According to ML-r2SCAN+rVV10, the fcc Pt(111)/hexagonal ScB2(11-20) interface, coincidence cell 4 has a contact potential difference (CPD) of 2.11 eV.

According to ML-r2SCAN+rVV10, I4/mmm In(101) on I4/mcm Zr2Si(001) has a contact potential difference (CPD) of -0.21 eV.

According to ML-r2SCAN+rVV10, the hexagonal YB2(10-10)/tetragonal TaO2(100) interface has a contact potential difference (CPD) of -0.04 eV.

According to ML-r2SCAN+rVV10, the bcc Na(110)/hexagonal Mg(0001) interface has a contact potential difference (CPD) of -0.93 eV.

At the ML-r2SCAN+rVV10 level, Pm-3m LaB6(111) on P63/mmc Zr(0001) shows a contact potential difference (CPD) of -0.48 eV.

According to ML-r2SCAN+rVV10, I4/m Ti5Se4(110) on P63/mmc Zr3Al3C5(0001) has a contact potential difference (CPD) of 0.66 eV.

According to ML-r2SCAN+rVV10, the cubic LuPd(110)/hexagonal TiB2(10-11) interface, coincidence cell 3 has a contact potential difference (CPD) of -1.04 eV.

At the ML-r2SCAN+rVV10 level, the bcc Li(110)/A15 Nb3Te(100) interface shows a contact potential difference (CPD) of -0.52 eV.

According to ML-r2SCAN+rVV10, the MAX-phase Ti2GaN(0001)/rock-salt PaAs(100) interface has a contact potential difference (CPD) of 1.58 eV.

According to ML-r2SCAN+rVV10, the body-centered tetragonal In(110)/cubic Mo3Ge(110) interface, coincidence cell 3 has a contact potential difference (CPD) of 0.18 eV.

According to ML-r2SCAN+rVV10, the cubic LaSe(100)/L12 HfIr3(100) interface has a contact potential difference (CPD) of -2.85 eV.

At the ML-r2SCAN+rVV10 level, the hexagonal YGa2(11-20)/orthorhombic Fe3Al2Si4(021) interface shows a contact potential difference (CPD) of -0.35 eV.